Estimates for ideal, clean interfaces

| Crystal | Method | Remark | Ideal work of separation [J/m²] |
|---|---|---|---|
| Fm-3m Li3Sb(110) on R-3m CuInO2(01-12) | surrogate r2SCAN+rVV10 | - | 1.02 |
| monoclinic ZrTe3(10-1)/tetragonal RuIn3(101) interface | surrogate r2SCAN+rVV10 | this method failed a lab check: work of separation | 1.28 |
| α-Tl(10-10)/orthorhombic PtGe(011) interface | surrogate r2SCAN+rVV10 | - | 1.42 |
| hexagonal SrAg5(10-10)/cubic ScPt3(100) interface | surrogate r2SCAN+rVV10 | - | 2.84 |
| Sc(0001)/BaO-terminated BaSnO3(001) stack | surrogate r2SCAN+rVV10 | this method failed a lab check: a work of adhesion's change between two substrates | 1.5 |
| monoclinic InTaO4(110)/B3 AlSb(110) interface | surrogate r2SCAN+rVV10 | - | 1.07 |
| orthorhombic CaAg(010)/cubic HfO2(111) interface | surrogate r2SCAN+rVV10 | this method failed a lab check: work of separation | 1.02 |
| cubic LaRh2(110)/orthorhombic YAlO3(001) interface | surrogate r2SCAN+rVV10 | this method failed a lab check: work of separation | 1.66 |
| cubic LaH2(111)/monoclinic V2O5(001) interface | surrogate r2SCAN+rVV10 | this method failed a lab check: work of separation | 3.77 |
| tetragonal Pd4S(100)/rhombohedral MgTiO3(0001) interface | surrogate r2SCAN+rVV10 | this method failed a lab check: work of separation | 1.19 |
| cubic Li2Te(110)/cubic AlAs(110) interface | surrogate r2SCAN+rVV10 | - | 0.38 |
| body-centered cubic Nb(110)/cubic Y3Al5O12(110) interface | surrogate r2SCAN+rVV10 | this method failed a lab check: work of separation | 2.12 |
| orthorhombic HfSi2(021)/monoclinic As2Te3(001) interface | surrogate r2SCAN+rVV10 | this method failed a lab check: work of separation | 1 |
| hexagonal MoC(10-10)/orthorhombic Ag2SO4(011) interface | surrogate r2SCAN+rVV10 | this method failed a lab check: work of separation | 1.44 |
| P63/mmc Zr(0001) on R3m BaTiO3(11-20) | surrogate r2SCAN+rVV10 | this method failed a lab check: work of separation | 2.59 |
| P63/mmc TiSe(10-10) on Pm-3m Ca3BiN(110) | surrogate r2SCAN+rVV10 | this method failed a lab check: work of separation | 0.7 |
| Sr(111)/YSi(111) stack | surrogate r2SCAN+rVV10 | this method has passed no lab check, and failed one on pairs that react | 1.16 |
| orthorhombic Sb2S3(100)/tetragonal Cu2ZnGeS4(001) interface | surrogate r2SCAN+rVV10 | - | 0.34 |
| body-centered cubic K(110)/rhombohedral MoB2(01-12) interface | surrogate r2SCAN+rVV10 | - | 1.24 |
| Ir(001) on TiC(110) (rock salt structure) | surrogate r2SCAN+rVV10 | this method has passed no lab check, and failed one on pairs that react | 5.67 |
| P63mc CdS(10-10) on P2/c YTaO4(010) | surrogate r2SCAN+rVV10 | - | 0.6 |
| full-Heusler Co2FeAl(100)/tetragonal NbAs(001) interface | surrogate r2SCAN+rVV10 | - | 4.49 |
| I-42m Cu2ZnGeSe4(001) on P4/nmm WO3(001) | surrogate r2SCAN+rVV10 | - | 0.54 |
| cubic RuAl(110)/cubic TlBr(110) interface | surrogate r2SCAN+rVV10 | this method failed a lab check: work of separation | 0.97 |